β-(InₓGa₁₋ₓ)₂O₃ (x = 0.25)/β-Al₁.₂₅In₀.₅Ga₀.₂₅O₃ heterojunction grown on β-AlGaO₃(010)
functional: an ML model of a dielectric-dependent hybrid + spin-orbit coupling
remark: this method failed a lab check
conduction band lineup (β-Al₁.₂₅In₀.₅Ga₀.₂₅O₃ measured from β-In₀.₅Ga₁.₅O₃): 0.9 eV

KTaO₃/LaScO₃ heterojunction grown on SrZr₀.₇₅Ge₀.₂₅O₃(001)
functional: an ML model of a dielectric-dependent hybrid + spin-orbit coupling
remark: this method failed a lab check
conduction band lineup (LaScO₃ measured from KTaO₃): 2.5 eV

SrₓPb₁₋ₓTiO₃ (x = 0.5)/AgTaₓSb₁₋ₓO₃ (x = 0.5) heterojunction grown on LSAT(001)
functional: an ML model of a dielectric-dependent hybrid + spin-orbit coupling
remark: this method failed a lab check
conduction band lineup (AgTa₀.₅Sb₀.₅O₃ measured from Sr₀.₅Pb₀.₅TiO₃): 0.5 eV

La₀.₅Y₀.₅Sc₀.₂₅In₀.₇₅O₃/NaₓAg₁₋ₓTaO₃ (x = 0.5) heterojunction grown on SrTiO₃(001)
functional: an ML model of a dielectric-dependent hybrid + spin-orbit coupling
remark: this method failed a lab check
conduction band lineup (Na₀.₅Ag₀.₅TaO₃ measured from La₀.₅Y₀.₅Sc₀.₂₅In₀.₇₅O₃): -1.8 eV

Ba0.5Sr0.5TiO3/BaZrO3 on YScO3(001)
functional: an ML model of a dielectric-dependent hybrid + spin-orbit coupling
remark: this method failed a lab check
conduction band lineup (BaZrO₃ measured from Ba₀.₅Sr₀.₅TiO₃): 1.3 eV

PbHfO₃/KₓNa₁₋ₓNbO₃ (x = 0.5) heterojunction grown on BaZr₀.₇₅Ti₀.₂₅O₃(001)
functional: an ML model of a dielectric-dependent hybrid + spin-orbit coupling
remark: this method failed a lab check
conduction band lineup (K₀.₅Na₀.₅NbO₃ measured from PbHfO₃): -1.0 eV

PbSnO₃/LaScO₃ heterojunction grown on SrTiO₃(001)
functional: an ML model of a dielectric-dependent hybrid + spin-orbit coupling
remark: this method failed a lab check
conduction band lineup (LaScO₃ measured from PbSnO₃): 2.6 eV

NaTaO3/CaHf0.5Sn0.5O3 on SrTiO3(001)
functional: an ML model of a dielectric-dependent hybrid + spin-orbit coupling
remark: this method failed a lab check
conduction band lineup (CaHf₀.₅Sn₀.₅O₃ measured from NaTaO₃): 2.3 eV

β-AlGaO₃/β-(InₓGa₁₋ₓ)₂O₃ (x = 0.25) heterojunction grown on β-Ga₂O₃(010)
functional: an ML model of a dielectric-dependent hybrid + spin-orbit coupling
remark: this method failed a lab check
conduction band lineup (β-In₀.₅Ga₁.₅O₃ measured from β-AlGaO₃): -1.6 eV

SrₓCa₁₋ₓTiO₃ (x = 0.5)/SrGeO₃ heterojunction grown on Ba₀.₅Pb₀.₅TiO₃(001)
functional: an ML model of a dielectric-dependent hybrid + spin-orbit coupling
remark: this method failed a lab check
conduction band lineup (SrGeO₃ measured from Sr₀.₅Ca₀.₅TiO₃): -1.5 eV

SrZrₓSn₁₋ₓO₃ (x = 0.25)/BaₓSr₁₋ₓZrO₃ (x = 0.5) heterojunction grown on Ba₀.₅Sr₀.₅Hf₀.₅Sn₀.₅O₃(001)
functional: an ML model of a dielectric-dependent hybrid + spin-orbit coupling
remark: this method failed a lab check
conduction band lineup (Ba₀.₅Sr₀.₅ZrO₃ measured from SrZr₀.₂₅Sn₀.₇₅O₃): 0.4 eV

SrSnO3/LaLuO3 on Ba0.5Sr0.5ZrO3(001)
functional: an ML model of a dielectric-dependent hybrid + spin-orbit coupling
remark: this method failed a lab check
conduction band lineup (LaLuO₃ measured from SrSnO₃): 3.5 eV

LaGaₓSc₁₋ₓO₃ (x = 0.25)/LaₓBi₁₋ₓScO₃ (x = 0.5) heterojunction grown on AgTaO₃(001)
functional: an ML model of a dielectric-dependent hybrid + spin-orbit coupling
remark: this method failed a lab check
conduction band lineup (La₀.₅Bi₀.₅ScO₃ measured from LaGa₀.₂₅Sc₀.₇₅O₃): -1.8 eV

KNbO₃/BaSnₓTi₁₋ₓO₃ (x = 0.25) heterojunction grown on LaScO₃(001)
functional: an ML model of a dielectric-dependent hybrid + spin-orbit coupling
remark: this method failed a lab check
conduction band lineup (BaSn₀.₂₅Ti₀.₇₅O₃ measured from KNbO₃): 0.5 eV

PbZrₓSn₁₋ₓO₃ (x = 0.25)/BaSnO₃ heterojunction grown on Ba₀.₅Pb₀.₅Hf₀.₇₅Ge₀.₂₅O₃(001)
functional: an ML model of a dielectric-dependent hybrid + spin-orbit coupling
remark: this method failed a lab check
conduction band lineup (BaSnO₃ measured from PbZr₀.₂₅Sn₀.₇₅O₃): -1.4 eV

KTaₓNb₁₋ₓO₃ (x = 0.75)/KNbO₃ heterojunction grown on La₀.₅Bi₀.₅ScO₃(001)
functional: an ML model of a dielectric-dependent hybrid + spin-orbit coupling
remark: this method failed a lab check
conduction band lineup (KNbO₃ measured from KTa₀.₇₅Nb₀.₂₅O₃): -0.4 eV

SrSn0.25Ti0.75O3/NaSbO3 on SrTiO3(001)
functional: an ML model of a dielectric-dependent hybrid + spin-orbit coupling
remark: this method failed a lab check
conduction band lineup (NaSbO₃ measured from SrSn₀.₂₅Ti₀.₇₅O₃): -1.3 eV

BaHf0.75Ti0.25O3/LaLu0.75Y0.25O3 on BaZrO3(001)
functional: an ML model of a dielectric-dependent hybrid + spin-orbit coupling
remark: this method failed a lab check
conduction band lineup (LaLu₀.₇₅Y₀.₂₅O₃ measured from BaHf₀.₇₅Ti₀.₂₅O₃): 2.6 eV

PbHfO₃/BaₓSr₁₋ₓTiO₃ (x = 0.5) heterojunction grown on Ba₀.₅Pb₀.₅SnO₃(001)
functional: an ML model of a dielectric-dependent hybrid + spin-orbit coupling
remark: this method failed a lab check
conduction band lineup (Ba₀.₅Sr₀.₅TiO₃ measured from PbHfO₃): -0.7 eV

CaSnO₃/SrGeO₃ heterojunction grown on YGaO₃(001)
functional: an ML model of a dielectric-dependent hybrid + spin-orbit coupling
remark: this method failed a lab check
conduction band lineup (SrGeO₃ measured from CaSnO₃): -2.1 eV

SrHfO₃/BaₓSr₁₋ₓHfO₃ (x = 0.5) heterojunction grown on SrZrO₃(001)
functional: an ML model of a dielectric-dependent hybrid + spin-orbit coupling
remark: this method failed a lab check
conduction band lineup (Ba₀.₅Sr₀.₅HfO₃ measured from SrHfO₃): -0.4 eV

β-Al1.5In0.25Ga0.25O3/β-Al0.75Ga1.25O3 on β-Al1.25In0.25Ga0.5O3(−201)
functional: an ML model of a dielectric-dependent hybrid + spin-orbit coupling
remark: this method failed a lab check
conduction band lineup (β-Al₀.₇₅Ga₁.₂₅O₃ measured from β-Al₁.₅In₀.₂₅Ga₀.₂₅O₃): -0.4 eV

β-(InₓGa₁₋ₓ)₂O₃ (x = 0.125)/β-(AlₓIn₁₋ₓ)₂O₃ (x = 0.75) heterojunction grown on β-Al₁.₂₅Ga₀.₇₅O₃(010)
functional: an ML model of a dielectric-dependent hybrid + spin-orbit coupling
remark: this method failed a lab check
conduction band lineup (β-Al₁.₅In₀.₅O₃ measured from β-In₀.₂₅Ga₁.₇₅O₃): 1.1 eV

β-Al₁.₂₅In₀.₂₅Ga₀.₅O₃/β-(InₓGa₁₋ₓ)₂O₃ (x = 0.125) heterojunction grown on β-AlGaO₃(010)
functional: an ML model of a dielectric-dependent hybrid + spin-orbit coupling
remark: this method failed a lab check
conduction band lineup (β-In₀.₂₅Ga₁.₇₅O₃ measured from β-Al₁.₂₅In₀.₂₅Ga₀.₅O₃): -1.0 eV